Estimated by a model fitted to DFT

With surrogate HSE, we obtain for Y on the Al site complexed with Hf on the Al site in α-Al2O3 an Eb (Fermi energy at mid-gap, > 0 is attractive) of 0.19 eV.
Calculations on an interstitial vanadium atom complexed with an interstitial C atom in diamond cubic Si with ML-estimated HSE yield an Eb (C_i× + vanadium_i× ⇌ (C_i-vanadium_i)×, > 0 is attractive) of 2.29 eV.
With ML-predicted HSE, we obtain for an interstitial Cu atom complexed with the O vacancy in monoclinic Ga2O3 an Eb (V_O•• + Cu_i• ⇌ (V_O-Cu_i)•••, > 0 is attractive) of -0.21 eV.
Calculations on Si on O's site next to interstitial Cu in alpha-quartz SiO2 (P3221) with ML-predicted HSE yield an Eb (Si_O•• + Cu_i•• ⇌ (Si_O-Cu_i)••••, > 0 is attractive) of -1.51 eV.
Calculations on an interstitial Cl atom complexed with B on the N site in h-BN with estimated HSE yield an Eb (B_N′ + Cl_i× ⇌ (B_N-Cl_i)′, > 0 is attractive) of 3.4 eV.
Calculations on Si on As's site next to interstitial N in zinc-blende GaAs (F-43m) with estimated HSE yield an Eb (Si_As′ + N_i× ⇌ (Si_As-N_i)′, > 0 is attractive) of 0.4 eV.
Calculations on Ge on C's site next to Ti on C's site in C (Fd-3m) with surrogate HSE yield an Eb (Ge_C× + Ti_C′ ⇌ (Ge_C-Ti_C)′, > 0 is attractive) of -1.2 eV.
Calculations on P on the Ca site complexed with O on the F site in CaF2 (Fm-3m) with ML-HSE yield an Eb (O_F′ + P_Ca′ ⇌ (O_F-P_Ca)′′, > 0 is attractive) of 0.53 eV.